Estimates from a network trained on simulations for possibly hypothetical materials (not calculations):

## BiGaMoO6 [P-31c]
ML-DFT-r2SCAN results
hole DOS effective mass: 0.54 m0

## VOF3 [P212121]
ML-DFT-r2SCAN results
band gap Eg neglecting spin-orbit coupling (r2SCAN): 3.45 eV